Machine-learning estimates, not calculations

ML-estimated HSE06 hybrid DFT run on Si (silicon), Cu interstitial defect paired with an O interstitial defect (Cu_i–O_i) (remark: shallow levels aren't counted) finished: (+1/0) thermodynamic transition level above the valence band edge = 1.07 eV